Machine-learning estimates, not calculations

Crystal, Space group, Case, Method, Remark, Result
ZnTe, F-43m, "Co migration by the interstitial mechanism, zinc-blende, charge 0", surrogate HSE06, -, migration barrier 0.37 eV
MgO, Fm-3m, vacancy of Mg next to interstitial F, surrogate HSE06, -, "binding energy of the complex (neutral pair from neutral constituents, positive = bound) 2.83 eV"
diamond-cubic Ge, Fd-3m, O on Ge's site next to interstitial Li, surrogate HSE06, -, "binding energy of the complex (O_Ge^{2-} + Li_i^{+} -> (O_Ge-Li_i)^{-}, positive = bound) 1.34 eV"
α-alumina, -, copper–vacancy defect pair (Cu_i–V_O), ML-HSE06, -, "binding energy of the complex (V_O^{2+} + Cu_i^{+} -> (V_O-Cu_i)^{3+}, positive = bound) 0.21 eV"
cubic scandium oxide (Sc2O3), No. 206, "diffusion of interstitial boron, bixbyite, 1- charge state", ML-r2SCAN, -, migration barrier 1.79 eV
silicon (Si), -, manganese–nitrogen defect pair (Mn_i–N_Si), ML-predicted HSE06, shallow levels aren't counted, (0/+) donor level above the valence band 0.54 eV
monoclinic HfO2, P21/c, S on O's site next to interstitial C, estimated HSE06, shallow levels aren't counted, (2-/0) transition level above the valence band 3.77 eV
rutile titanium dioxide, -, nickel–calcium defect pair (Ni_i–Ca_Ti), estimated HSE06, -, "binding energy of the complex (Ca_Ti^{2-} + Ni_i^{+} -> (Ca_Ti-Ni_i)^{-}, positive = bound) 0.28 eV"